Machine-learning estimates for materials that may not exist (not first-principles results).

formula  space group  system  method  remark  acceptor level (0/−) above Ev [eV]
CdP2O6  C2/c  Ir on P's site  ML-r2SCAN with HSE06 band edges  further charges may be stable  3.69
Cd3BeTe4  P-43m, No. 215  copper on the cadmium site  ML-HSE06  further charges may be stable  0.33
Cd2Ru2O7  Fd-3m  O vacancy  ML-r2SCAN with HSE06 band edges  further charges may be stable  1.22
KY(SO4)2  R-3, No. 148  potassium-site vacancy  ML-r2SCAN with HSE06 band edges  further charges may be stable  1.59
BeSnAsP  I212121, No. 24  lithium on the beryllium site  ML-r2SCAN with HSE06 band edges  further charges may be stable  0.02
WSeS  R3m, No. 160  sulfur-site vacancy  ML-HSE06  further charges may be stable  1.08
Ga4GeO8  C2/m  Zn on Ga's site  ML-DD-RSH-CAM  further charges may be stable  2.41
Na2CdO4  I41/a, No. 88  nitrogen on the oxygen site  ML-HSE06  further charges may be stable  2.82
AgCuZnSiTe4  I-4, No. 82  arsenic on the tellurium site  ML-HSE06  further charges may be stable  0.13
AgInTeS  Cc, No. 9  silver-site vacancy  ML-HSE06  further charges may be stable  0.03
GeSeS  P21/c, No. 14  fluorine on the selenium site  ML-r2SCAN+rVV10 with HSE06 band edges  further charges may be stable  1.40
Y3InN4  R-3m  N on Y's site  ML-HSE06  further charges may be stable  1.44